# Surrogate-model predictions for possibly hypothetical materials (not simulated directly)

With ML-r²SCAN, we obtain for KPu(VO3)2 (C2/c) a predicted E_g of 0.20 eV.